| Crystal | Space group | Method | Interband ε2 (5 eV) |
|---|---|---|---|
| ZrN | No. 166 | ML-r²SCAN | 4.89 |
| Y7Ti4AlAg7Pd7Pt12 | No. 87 | ML-r²SCAN | 7.97 |
| Pd4Zn3Au | No. 51 | ML-r²SCAN | 5.62 |
| YNi4V2 | No. 166 | ML-r²SCAN | 7.62 |